Machine-learning estimates, not calculations

[ML-HSE06] 3C-SiC, nearest-neighbour configuration of Na on the C sublattice and As substituting for C (remark: shallow levels aren't counted): thermodynamic +2/+1 level above the valence band = 0.81 eV
[estimated HSE06] ferroelectric orthorhombic HfO2, complex of the B_Hf substitutional defect and a single Hf vacancy at nearest-neighbour separation (remark: shallow levels aren't counted): ε(0/-1) referenced to the valence band edge = 1.35 eV
[surrogate HSE06] α-Al2O3, B_Al-S_O complex (remark: shallow levels aren't counted): (+2/0) level measured from the valence band maximum = 1.92 eV
[ML-estimated HSE06] anatase TiO2, one Ca atom in place of a host Ti atom immediately neighbouring interstitial H (remark: shallow levels aren't counted): thermodynamic charge transition level (+2/+1) from the valence band = 0.7 eV
[ML-predicted HSE06] h-BN, gallium substituting for boron paired with substitutional titanium on the boron sublattice (remark: shallow levels aren't counted): +1/0 thermodynamic level (from VBM) = 2.89 eV
[ML-predicted HSE06] wurtzite AlN, Sc on Al's site next to Te on N's site (remark: shallow levels aren't counted): thermodynamic +3/+2 level above the valence band = 0.41 eV
[ML-estimated HSE06] rock-salt MgO, Na on Mg's site next to interstitial Be (remark: shallow levels aren't counted): +1/-1 level, VBM-referenced = 5.89 eV